# Estimates from a network trained on simulations for possibly hypothetical materials (not calculations)

1. SeScSi (I4/mmm), (001) surface plane: ML-r2SCAN work function 4.86 eV
2. Mn3SiNi7Ge (I4/mmm), (107) surface plane: ML-r2SCAN work function 4.70 eV
3. TaCuAl2 (I4/mmm), (213) surface plane: ML-r2SCAN work function 4.33 eV
4. Tb2Ir2Ga (C2/c), (001) surface: ML-r2SCAN work function 3.20 eV
5. Na2Mo5Al8 (P2/c), (201) surface plane: ML-r2SCAN work function 3.72 eV
6. ScTiOs2 (Fm-3m), (331) surface: ML-r2SCAN work function 4.03 eV
7. Y3C2Se (P63/mmc), (10-14) surface: ML-r2SCAN work function 2.89 eV
8. YIn2 (I4/mmm), (110) surface: ML-r2SCAN work function 3.81 eV